Q: What does ML-DFT-r2SCAN give for the (210) surface of GdRhZn [Pnma]?
A: The WF is 3.58 eV.

Q: What does ML-DFT-r2SCAN give for Co in dilute solid solution in Zr [P6<sub>3</sub>/mmc]?
A: The dissolution energy from the elemental solute is 1.00 eV.

Task: estimate the ML-r2SCAN with HSE06 band edges result for the Au<sub>2</sub>Bi/Ge(100) metal-semiconductor junction (remark: this method failed a lab check).
Answer: Schottky barrier height for electrons 0.63 eV

Task: estimate the ML-DFT-r2SCAN result for Tl2Mg3Te4 [Pnma].
Answer: enthalpy of formation -0.79 eV per atom

Task: estimate the ML-r2SCAN+rVV10 result for CsSc3As2Se2 [R-3m].
Answer: bulk modulus B<sub>0</sub> 62 GPa

Task: estimate the ML-r2SCAN+rVV10 result for the (100) surface of LiAg<sub>2</sub>PO<sub>4</sub> [I-4].
Answer: ionization potential 6.10 eV

Q: What does ML-HSE06 + spin-orbit coupling give for an In<sub>x</sub>Al<sub>1−x</sub>P (x = 0.6875)/In<sub>x</sub>Ga<sub>1−x</sub>P (x = 0.6875) heterostructure on AlAs(001) (remark: this method failed a lab check)?
A: The valence-band edge of the first layer above that of the second layer is -0.16 eV.

Task: estimate the ML-r2SCAN with HSE06 band edges result for the V<sub>O</sub> defect in MoP<sub>2</sub>WO<sub>11</sub> [Pnma] (at the chemical potential limit most favorable to the defect) (remark: further charges may be stable).
Answer: ΔH<sub>f</sub> (E<sub>F</sub> = E<sub>VBM</sub> + E<sub>g</sub>/2) -0.44 eV

Q: What does ML-r2SCAN+rVV10 with HSE06 band edges give for Ta<sub>2</sub>O<sub>5</sub>(100) (C2/c) on top of GaN(0001)A (P6<sub>3</sub>mc)?
A: The valence-band edge of the film above that of the substrate is -0.78 eV.

Q: What does ML-DFT-r2SCAN give for amorphous AlTiNbO<sub>x</sub> (Al:Ti:Nb = 41:34:25) (remark: a learned potential made the glass)?
A: The low-frequency dielectric constant is 18.2.

Q: What does ML-r2SCAN+rVV10 give for amorphous Co50H30Si9B11 at 2.327 g/cm³ (remark: a learned potential made the glass)?
A: The Young's modulus is 200 GPa.

Task: estimate the ML-RPBE result for the (010) surface of Cu<sub>2</sub>CdGeSe<sub>3</sub>S [Cm].
Answer: energy of oxygen adsorption with the revised Perdew–Burke–Ernzerhof (RPBE) functional 1.56 eV

Q: What does ML-DFT-HSE06 give for MnAl(OH)<sub>2</sub>F<sub>4</sub> [Imma]?
A: The predicted band-gap energy is 3.50 eV.

Q: What does ML-DFT-r2SCAN give for cubic potassium platinum chloride (K2PtCl6) [Fm-3m, no. 225] (remark: without LO-TO splitting)?
A: The top zone-centre optical mode is 340 cm⁻¹.

Q: What does ML-r2SCAN+rVV10 give for Li<sub>2</sub>Se(110) (Fm-3m) deposited on HfSe<sub>3</sub>(001) (P2<sub>1</sub>/m) (remark: this method failed a lab check)?
A: The ideal work of separation is 0.27 J/m².

Task: estimate the ML-r2SCAN+rVV10 result for Ca<sub>2</sub>Br<sub>3</sub>Cl [C2/m].
Answer: hole effective mass m<sub>h</sub>* 1.98 m₀

Q: What does ML-DFT-r2SCAN give for the (110) surface of TiInGa<sub>2</sub> [Cmcm]?
A: The WF is 4.24 eV.

Q: What does ML-r2SCAN+rVV10 with HSE06 band edges give for Co<sub>2</sub>B(211) (I4/mcm)/CuInTe<sub>2</sub>(110) (I-42d) (remark: this method failed a lab check)?
A: The Schottky barrier height for electrons is 0.17 eV.

Q: What does ML-DFT-r2SCAN give for LiNbO<sub>2</sub>F<sub>2</sub> [P2<sub>1</sub>/c]?
A: The static dielectric constant ε<sub>0</sub> is 16.8.

Task: estimate the ML-DFT-r2SCAN result for Zn5Ga9Ge5BN20 [I-4].
Answer: hole effective mass m<sub>h</sub>* 1.25 m₀

Task: estimate the ML-DFT-r2SCAN result for the (100) surface of Cr<sub>5</sub>S<sub>8</sub> [C2/m].
Answer: γ<sub>surf</sub> 0.63 J/m²

Task: estimate the ML-DFT-r2SCAN result for CaAlBS<sub>4</sub> [P4bm].
Answer: hole effective mass m<sub>h</sub>* 1.07 m₀

Q: What does ML-DFT-r2SCAN give for Co in dilute solid solution in Cr [Fm-3m]?
A: The dissolution energy from the elemental solute is 0.49 eV.

Task: estimate the ML-DFT-r2SCAN result for the CuTe/AlSb(110) metal-semiconductor junction.
Answer: interface energy 0.31 J/m²

Q: What does ML-DFT-r2SCAN give for PrAsO<sub>4</sub> [R3]?
A: The high-frequency dielectric constant ε<sub>∞</sub> (r2SCAN) is 3.41.

Q: What does ML-DFT-HSE06 give for CsTcBiPb3O8 [Cm]?
A: The predicted band-gap energy is 2.23 eV.

Q: What does ML-r2SCAN+rVV10 give for SiS<sub>2</sub>(100) (Ibam) deposited on MgAl<sub>2</sub>O<sub>4</sub>(111) (Fd-3m) (remark: this method failed a lab check)?
A: The ideal work of separation is 0.72 J/m².

Task: estimate the ML-r2SCAN+rVV10 with HSE06 band edges result for the N<sub>S</sub> defect in MgSc<sub>2</sub>S<sub>4</sub> [Fd-3m] (at the chemical potential limit most favorable to the defect) (remark: further charges may be stable).
Answer: ΔH<sub>f</sub> (E<sub>F</sub> = E<sub>VBM</sub> + E<sub>g</sub>/2) 1.83 eV

Task: estimate the ML-DFT-r2SCAN result for CaTm2S4 [Pnma] (at 300 K).
Answer: isotopically pure lattice thermal conductivity 3.02 W m-1 K-1

Task: estimate the ML-r2SCAN+rVV10 result for the LaOCl(001)/Os(0001) interface (remark: this method failed a lab check).
Answer: ideal work of separation 0.56 J/m²

Task: estimate the ML-r2SCAN+rVV10 with HSE06 band edges result for InTe(100) (Fm-3m)/Te(10-10) (P3<sub>1</sub>21) (remark: this method failed a lab check).
Answer: Schottky barrier height for electrons 0.26 eV

Q: What does ML-DFT-r2SCAN give for the (001) surface of Ra<sub>2</sub>TiO<sub>4</sub> [I4/mmm]?
A: The ionization potential is 3.05 eV.